Machine-learning estimates, not calculations

Within ML-r²SCAN+rVV10, IrO2 (100) deposited on cubic HfO2 (110) (remark: this method failed a lab check: work of separation) is found to have a work of interfacial separation of 2.2 J m⁻². Mg (0001) deposited on LaCd (100) was studied in ML-r²SCAN+rVV10, where its work of interfacial separation equals 1.43 J m⁻². Within ML-r²SCAN+rVV10, Pm-3m YPt3(110) on Cmcm Nb2B3(010) is found to have a work of interfacial separation of 4.75 J m⁻². P63/mmc Os(10-11) on Pm-3m HoHg(100) was studied in ML-r²SCAN+rVV10, where its work of interfacial separation equals 4.09 J m⁻². Within ML-r²SCAN+rVV10, PaIr3 (100) deposited on InAs (110) (remark: this method failed a lab check: work of separation) is found to have a work of interfacial separation of 2.95 J m⁻². Pm-3m YbIn(110) on Pm-3m TbMg(111) was studied in ML-r²SCAN+rVV10, where its work of interfacial separation equals 1.99 J m⁻². Within ML-r²SCAN+rVV10, P63/mmc Ta2AlC(0001) on Imma BaPbO3(001) (remark: this method failed a lab check: work of separation) is found to have a work of interfacial separation of 5.27 J m⁻². Nb (100) deposited on Li3Sb (100) was studied in ML-r²SCAN+rVV10 (remark: this method failed a lab check: work of separation), where its work of interfacial separation equals 1.44 J m⁻².